Machine-learning estimates, not calculations

formula, functional, remark, work of separation W_sep [J m-2]
Fm-3m TaN(100) on Fm-3m HgPo(110), ML-predicted r2SCAN+rVV10, -, 1.59
Hf5Si3(10-10) (P6_3/mcm)/ScB12(100) (Fm-3m) interface, ML-predicted r2SCAN+rVV10, -, 4.62
R-3m Ti5Al2C3(0001) on Pnma MoGe2(001), ML-predicted r2SCAN+rVV10, -, 3.94
Ta5N6(10-10) (P6_3/mcm)/NiGe(001) (Pnma) interface, ML-predicted r2SCAN+rVV10, -, 2.85
I4/mmm NbGa3(112) on Fd-3m LuRh2(110), ML-predicted r2SCAN+rVV10, -, 3.43
Nb2B3(010) (Cmcm)/GaN(10-10) (P6_3mc) interface, ML-predicted r2SCAN+rVV10, this method failed a lab check: work of separation, 2.82
PdSi(011) (Pnma)/BaPdS2(010) (Cmcm) interface, ML-predicted r2SCAN+rVV10, this method failed a lab check: work of separation, 1.48
Zr(0001) (P6_3/mmc)/Ti3Al(0001) (P6_3/mmc) interface, ML-predicted r2SCAN+rVV10, -, 3.83
K(100) (Im-3m)/BeSe(110) (F-43m) interface, ML-predicted r2SCAN+rVV10, this method failed a lab check: work of separation, 0.57
TaRu(110) (P4/mmm)/PtCoO2(01-12) (R-3m) interface, ML-predicted r2SCAN+rVV10, -, 3.91
Pm-3m Mg3NF3(100) on Fm-3m LaN(100), ML-predicted r2SCAN+rVV10, -, 0.78
P63/mmc TaS2(0001) on R-3 ZnSnF6(01-12), ML-predicted r2SCAN+rVV10, this method failed a lab check: work of separation, 0.2
P63/mmc Ti(10-11) on P63/mmc Pt2B(10-10), ML-predicted r2SCAN+rVV10, -, 5.31
Fd-3m YIr2(111) on I4/mmm Ca4As2O(101), ML-predicted r2SCAN+rVV10, this method failed a lab check: work of separation, 1.94
Pbam Ru5Si3(010) on P63/mmc Ti2AlC(0001), ML-predicted r2SCAN+rVV10, -, 5.07
LaNi2(100) (Fd-3m)/Pb(100) (Fm-3m) interface, ML-predicted r2SCAN+rVV10, -, 1.82
Pbcn Mo2C(010) on I4/mcm W5Si3(101), ML-predicted r2SCAN+rVV10, -, 5.37
Hf2Ge(101) (I4/mcm)/Ti(0001) (P6_3/mmc) interface, ML-predicted r2SCAN+rVV10, -, 3.78
Ag2SeO4(111) (Fddd)/InSe(0001) (P6_3/mmc) interface, ML-predicted r2SCAN+rVV10, -, 0.42
P63/mmc Ru(10-10) on F-43m BN(110), ML-predicted r2SCAN+rVV10, this method failed a lab check: work of separation, 2.23
Fd-3m TiW(111) [bcc (111)] on P6322 Ni3N(0001), ML-predicted r2SCAN+rVV10, -, 5.77
KTbS2(10-14) (R-3m)/CaB2O4(001) (Pbcn) interface, ML-predicted r2SCAN+rVV10, -, 0.46
Ta4N5(100) (I4/m)/TiSi2(001) (Fddd) interface, ML-predicted r2SCAN+rVV10, -, 3.16
Pt(111) coating on YB2(10−11), ML-predicted r2SCAN+rVV10, "this method has passed no lab check, and failed one on pairs that react", 4.08